Output of a DFT surrogate for real and hypothetical materials (not first-principles results)

ML-r2SCAN+rVV10 run on Cs2Ba3SrCl10 (P42/mcm), (100) surface finished: surface formation energy = 0.33 J/m2
ML-r2SCAN+rVV10 run on Fr3Sr2Lu2I3Cl10 (R-3c) finished: effective mass of electrons = 1.38 m₀
ML-r2SCAN run on Ba2Ge (110) (Pnma) finished: IP = 2.07 eV
ML-r2SCAN+rVV10 run on C12H7N3OS (010) (Cc) finished: IP = 5.42 eV
ML-r2SCAN with hybrid band edges run on a-Ge0.8Sc0.2O1.9/silicon insulator-semiconductor interface (remark: a learned potential made the glass; this method failed a lab check) finished: conduction band offset (insulator relative to the semiconductor) = 0.68 eV
ML-r2SCAN run on ScCoO3 (R-3) finished: estimated VBM–CBM gap = 1.82 eV
ML-r2SCAN run on Pd, isolated Fe solute atom finished: enthalpy of solution from the pure element = -0.81 eV
ML-r2SCAN+rVV10 run on CeZr4Te8 (R-3m) finished: E_f = -1.18 eV per atom
ML-r2SCAN+rVV10 run on amorphous In2O3-MgO (29.1 mol% MgO, balance In2O3) (remark: a learned potential made the glass) finished: ΔEf = -1.93 eV per atom
ML-r2SCAN run on Sr2NiO4 (Cmce) finished: ωp = 2.01 eV
ML-r2SCAN run on Y3ZnGa2 (0001) (P-3m1) finished: work function φ = 3.23 eV
ML-HSE06 run on Cr2Se2IBr (Pmm2), V_Br defect (remark: further charges may be stable) finished: acceptor level (0/−) above Ev = 0.98 eV